Formula & Method & Remark & Ec − EF at the interface [eV] \\
\hline
ZrC(100)/ML ZrNCl contact & ML-r2SCAN+rVV10 with HSE06 band edges & this method failed a lab check & 0.05 \\
WSi2(110)/ML α-In2Se3 (octahedral In down) contact & ML-r2SCAN+rVV10 with HSE06 band edges & this method failed a lab check & -0.48 \\
monolayer α-In2Se3 (octahedral In down) on Au(110) & ML-r2SCAN+rVV10 with HSE06 band edges & this method failed a lab check & -0.49 \\
Pd(100)/ML MoTe2 contact & ML-r2SCAN+rVV10 with HSE06 band edges & this method failed a lab check & 0.86 \\
monolayer Bi2Te3 on ZrC(100) & ML-r2SCAN+rVV10 with HSE06 band edges & this method failed a lab check & -0.75 \\
monolayer PtS2 on CuZn(110) & ML-r2SCAN+rVV10 with HSE06 band edges & this method failed a lab check & 1.01 \\
Ag(110)/ML α-In2Se3 (tetrahedral In down) contact & ML-r2SCAN+rVV10 with HSE06 band edges & this method failed a lab check & 0.11 \\
RhTe2/ML PtSe2 contact & ML-r2SCAN+rVV10 with HSE06 band edges & this method failed a lab check & 0.83 \\
IrTe2/ML phosphorene contact & ML-r2SCAN+rVV10 with HSE06 band edges & this method failed a lab check & 1.07 \\
Pb(111)/ML arsenene contact & ML-r2SCAN+rVV10 with HSE06 band edges & this method failed a lab check & 0.59 \\
Hf(10-10)/ML MoSe2 contact & ML-r2SCAN+rVV10 with HSE06 band edges & this method failed a lab check & 0.87 \\
Pb(111)/ML GaTe contact & ML-r2SCAN+rVV10 with HSE06 band edges & this method failed a lab check & 0.44 \\
PdBi2/ML BiOBr contact & ML-r2SCAN+rVV10 with HSE06 band edges & this method failed a lab check & -0.44 \\
monolayer antimonene on Ir(110) & ML-r2SCAN+rVV10 with HSE06 band edges & this method failed a lab check & 0.96 \\
NbC(100)/ML ZrNCl contact & ML-r2SCAN+rVV10 with HSE06 band edges & this method failed a lab check & 0.06 \\
monolayer HfSe2 on Mg(10-10) & ML-r2SCAN+rVV10 with HSE06 band edges & this method failed a lab check & 0.16 \\